Calculated results with some random noise added

The Hᵢ-Mg_Si complex in alpha-quartz SiO₂ (P3₂21, #154) was studied in approximate HSE (remark: Mg_Si–H_i(-3) is lower with its parts further apart; the host may rearrange around Mg_Si–H_i(-3); Mg_Si–H_i(-3) may not be converged), where its ε(3-/1-) − Ev equals 7.97 eV.

Within approximate HSE, the Zr_Sc-N_O complex in cubic Sc₂O₃ (Ia3̄, #206) (remark: N_O–Zr_Sc(+5) has rearranged away from the named sites; N_O–Zr_Sc(+5) may not be converged) is found to have an ε(3+/5+) − Ev of 1.22 eV.

The Hᵢ-Ca_Hf complex in monoclinic HfO₂ (P2₁/c, #14) was studied in approximate HSE, where its ε(3-/1-) − Ev equals 4.63 eV.

Within approximate HSE, the V_Be-V_Be complex in wurtzite BeO (remark: v_Be–v_Be can rearrange into a lower defect) is found to have an ε(2-/1-) − Ev of 2.27 eV.

The S_O-Cu_Zn complex in ZnO was studied in approximate HSE (remark: Cu_Zn–S_O(+4) may not be converged; Cu_Zn–S_O can rearrange into a lower defect), where its ε(2+/4+) − Ev equals -0.08 eV.

Within approximate HSE, Sr on Hf's site next to Ta on Hf's site in HfZrO4 (Pc) (an ordered alloy) is found to have an ε(2-/1-) − Ev of 5.19 eV.

Within approximate HSE, Ti on Zr's site next to Y on Zr's site in monoclinic ZrO2 (P21/c) is found to have an acceptor ionization energy (1-/0) of 1.07 eV.

The Al_Si-Al_Si complex in Si was studied in approximate HSE, where its acceptor ionization energy (1-/0) equals 0.71 eV.

As on Si's site next to C on Si's site in 4H-SiC (P63mc) was studied in approximate HSE (remark: at or just beyond a band edge in HSE06), where its ε(1-/1+) − Ev equals 2.35 eV.

Within approximate HSE, the P_C-Al_C complex in diamond (C) is found to have an ε(0/1+) − Ev of 0.57 eV.

The N_O-F_O complex in rutile SnO₂ (P4₂/mnm, #136) was studied in approximate HSE (remark: F_O–N_O(+5) may not be converged; the host may rearrange around F_O–N_O(+5)), where its ε(1+/5+) − Ev equals -0.12 eV.

Within approximate HSE, the Zn_In-Sn_In complex in cubic In₂O₃ is found to have an ε(0/1+) − Ev of 0.54 eV.